ML-r2SCAN+rVV10 with HSE06 band edges predicts that Re<sub>Mo</sub> in rhombohedral MoSeS (space group R3m, rhombohedral) (Δμ at the growth limit of lowest defect ΔH<sub>f</sub>) (remark: further charges may be stable) has a formation energy ΔE<sub>f</sub> with the Fermi level at the center of the bandgap of 0.7 eV.

ML-r²SCAN gives triclinic SrBi<sub>6</sub>O<sub>4</sub>(PO<sub>4</sub>)<sub>4</sub> (space group P-1, triclinic) (at T = 300 K) an isotopically pure κ<sub>ph</sub> of 1.1 W/(m·K).